Predictions of a model fitted to DFT for real and hypothetical materials (not calculations).

formula; symmetry; case; method; remark; result
Sr-terminated SrSnO3(010) covered by CuAu(101); -; -; ML-r2SCAN+rVV10; this method failed a lab check; interfacial work of separation 0.82 J m⁻²
monoclinic Ni11Co2La5Li6(0 0 1); C2/m; -; ML-r2SCAN; -; γ_surf 0.67 J m⁻²
tetragonal AlInZnS4; I-4; temperature: 300; ML-r2SCAN; -; isotopically pure average lattice thermal conductivity at room temperature (r2SCAN, BTE) 10.0 W/(m·K)
ML BiOCl supported on Sn(100); -; -; ML-r2SCAN+rVV10 with HSE06 band edges; this method failed a lab check; electron barrier height -0.23 eV